Estimates from a network trained on simulations for materials that may not exist (not calculations)

Calculations on triclinic ZnInAlTeSe3 (P1, No. 1) with ML-r²SCAN+rVV10 and r²SCAN yield a largest shear thickness coupling k2 of 1.1 %.